Estimated by a model fitted to DFT

Formula  Functional  Remark  Work of separation [J/m²]
CdP2(110) (Pna21)/MgGeN2(010) (Pna21) junction  estimated r²SCAN+rVV10  -  0.8
ZrB12(111) (Fm-3m)/TiRe(100) (Pm-3m) junction  estimated r²SCAN+rVV10  -  6.18
P4/n SrBr2(100) on Cmce LaOS(110)  estimated r²SCAN+rVV10  -  0.84
RuO2(110) (P42/mnm)/BaGeF6(01-12) (R-3m) junction  estimated r²SCAN+rVV10  this method failed a lab check: work of separation  0.54
Fm-3m CoSi2(111) on C2/c GdNbO4(110)  estimated r²SCAN+rVV10  this method failed a lab check: work of separation  0.93
V3Si(100) (Pm-3n)/GeTe(100) (Fm-3m) junction  estimated r²SCAN+rVV10  this method failed a lab check: work of separation  2.72
CdTe(110) (F-43m)/KHgF3(110) (Pm-3m) junction  estimated r²SCAN+rVV10  -  0.83
Mo-terminated SrMoO3(001) with a Cu(001) overlayer  estimated r²SCAN+rVV10  this method has passed no lab check, and failed one on pairs that react  1.7
P-6m2 MoP(0001) on Pm-3m HoRh(110)  estimated r²SCAN+rVV10  -  3.82
ZrRu(100) (Pm-3m)/Be(0001) (P63/mmc) junction  estimated r²SCAN+rVV10  -  4.28
Cu2SnTe3(101) (Imm2)/TiSi2(010) (Fddd) junction  estimated r²SCAN+rVV10  -  1.34
CoSi(100) (P213)/MoP(10-10) (P-6m2) junction  estimated r²SCAN+rVV10  -  3.04
Fm-3m YSe(100) on Pm-3m Ni3Si(110)  estimated r²SCAN+rVV10  -  2.48
Rb2PtS2(001) (Immm)/MgCl2(0001) (P-3m1) junction  estimated r²SCAN+rVV10  -  0.23
CdTe(100) (F-43m)/LaOBr(001) (P4/nmm) junction  estimated r²SCAN+rVV10  -  0.19
Co(10-10) (P63/mmc)/Zr3Al3C5(0001) (P63/mmc) junction  estimated r²SCAN+rVV10  -  3.29
P63/mmc Ho(0001) on P2/c InNbO4(010)  estimated r²SCAN+rVV10  this method failed a lab check: work of separation  3
R-3m LiPb(11-20) on I4/mcm CoSn2(101)  estimated r²SCAN+rVV10  -  1.06
AlB2(0001) (P6/mmm)/BeTe(111)B (F-43m) junction  estimated r²SCAN+rVV10  this method failed a lab check: work of separation  0.83
PaAs(100) (Fm-3m)/NiAl(111) (Pm-3m) junction  estimated r²SCAN+rVV10  -  2.72
Pnma TiSi(110) on I41/amd HfSiO4(110)  estimated r²SCAN+rVV10  this method failed a lab check: work of separation  0.87
Fd-3m LaNi2(100) on C2/c Ta6S(10-1)  estimated r²SCAN+rVV10  -  3.24
C2/m NbTe2(10-1) on Pm-3m TmAu(110)  estimated r²SCAN+rVV10  -  1.38
TlAsS2(001) (P21/c)/Ba2TiO4(001) (P21/c) junction  estimated r²SCAN+rVV10  -  0.57
R-3 BaSnF6(10-10) on R-3c IrF3(10-14)  estimated r²SCAN+rVV10  -  1.09
Fm-3m NdSe(100) on P63/mmc Hf2S(0001)  estimated r²SCAN+rVV10  -  2.08
Au(100) (Fm-3m)/Ti8C5(01-12) (R-3m) junction  estimated r²SCAN+rVV10  -  2.82
ZrNi3(10-11) (P63/mmc)/TmOI(001) (P4/nmm) junction  estimated r²SCAN+rVV10  this method failed a lab check: work of separation  1.01
Y2C(0001) (R-3m)/IrSi(010) (Pnma) junction  estimated r²SCAN+rVV10  -  3.29
Zr5Al3C(10-10) (P63/mcm)/LaYO3(100) (Pnma) junction  estimated r²SCAN+rVV10  this method failed a lab check: work of separation  1.92
Ta3Al2C(100) (P4132)/Rb2SnCl6(100) (Fm-3m) junction  estimated r²SCAN+rVV10  this method failed a lab check: work of separation  0.78
Y2BiO2(001) (I4/mmm)/Ba2HfS4(101) (I4/mmm) junction  estimated r²SCAN+rVV10  this method failed a lab check: work of separation  1.46